A fitted model's guesses for real and hypothetical materials (not calculations)

According to ML-r²SCAN with hybrid band edges, the interface between amorphous SrZrN2 and 4H-SiC (remark: a learned potential made the glass; this method failed a lab check) has a CBO (SrZrN2 − 4H-SiC) of -0.50 eV.

According to ML-r²SCAN with hybrid band edges, amorphous La2Si2O7 on 4H-SiC (remark: a learned potential made the glass; this method failed a lab check) has a CBO (La2Si2O7 − 4H-SiC) of 1.80 eV.

At the ML-r²SCAN with hybrid band edges level, the interface between amorphous Y0.8Hf0.2O1.6 and InGaSb2 (remark: a learned potential made the glass; this method failed a lab check) shows a CBO (Y0.8Hf0.2O1.6 − InGaSb2) of 2.82 eV.

According to ML-r²SCAN with hybrid band edges, the interface between amorphous TaO1.52N0.65 and Ge (remark: a learned potential made the glass; this method failed a lab check) has a CBO (Ta1O1.52N0.65 − Ge) of 1.10 eV.

At the ML-r²SCAN with hybrid band edges level, the interface between amorphous Ta0.9Si0.1O2.45 and GaAs (remark: a learned potential made the glass; this method failed a lab check) shows a CBO (Ta0.9Si0.1O2.45 − GaAs) of 1.17 eV.

According to ML-r²SCAN with hybrid band edges, the interface between amorphous Sm0.7Ba0.3O0.98N0.25 and single-layer MoTe2 (remark: a learned potential made the glass; this method failed a lab check; 4f levels left out) has a CBO (Sm0.7Ba0.3O0.98N0.25 − MoTe2) of 1.97 eV.

According to ML-r²SCAN with hybrid band edges, amorphous B2Ca2O5 on 4H-SiC (remark: a learned potential made the glass; this method failed a lab check) has a CBO (B2Ca2O5 − 4H-SiC) of 1.02 eV.

According to ML-r²SCAN with hybrid band edges, amorphous Ti0.6Sc0.4O1.8 on Ge (remark: a learned potential made the glass; this method failed a lab check) has a CBO (Ti0.6Sc0.4O1.8 − Ge) of 1.50 eV.

According to ML-r²SCAN with hybrid band edges, amorphous Sr0.5Si0.5O1.29N0.14 on Si (remark: a learned potential made the glass; this method failed a lab check) has a CBO (Sr0.5Si0.5O1.29N0.14 − Si) of 1.87 eV.

According to ML-r²SCAN with hybrid band edges, the interface between amorphous Al0.9Sn0.1O0.94P0.4 and GaN (remark: a learned potential made the glass; this method failed a lab check) has a CBO (Al0.9Sn0.1O0.94P0.4 − GaN) of 1.74 eV.

At the ML-r²SCAN with hybrid band edges level, amorphous Lu0.6La0.4O1.5 on GaN (remark: a learned potential made the glass; this method failed a lab check) shows a CBO (Lu0.6La0.4O1.5 − GaN) of 1.56 eV.

According to ML-r²SCAN with hybrid band edges, the interface between amorphous Zr0.8Ga0.2O1.63N0.18 and 4H-SiC (remark: a learned potential made the glass; this method failed a lab check) has a CBO (Zr0.8Ga0.2O1.63N0.18 − 4H-SiC) of 0.20 eV.

At the ML-r²SCAN with hybrid band edges level, amorphous Tm0.9Al0.1O1.5 on GaN (remark: a learned potential made the glass; this method failed a lab check; 4f levels left out) shows a CBO (Tm0.9Al0.1O1.5 − GaN) of 1.49 eV.

According to ML-r²SCAN with hybrid band edges, amorphous Nd2Zr2O7 on Si (remark: a learned potential made the glass; this method failed a lab check; 4f levels left out) has a CBO (Nd2Zr2O7 − Si) of 1.61 eV.

At the ML-r²SCAN with hybrid band edges level, amorphous B2P2O7 on 4H-SiC (remark: a learned potential made the glass; this method failed a lab check) shows a CBO (B2P2O7 − 4H-SiC) of 4.53 eV.

According to ML-r²SCAN with hybrid band edges, amorphous Hf0.9La0.1O1.95 on InP (remark: a learned potential made the glass; this method failed a lab check) has a CBO (Hf0.9La0.1O1.95 − InP) of 2.65 eV.